Q: What does ML-r²SCAN+rVV10 with HSE06 band edges give for Tl(0001) on Ga2O3(0001) (corundum structure)?
A: The electron injection barrier is 1.37 eV.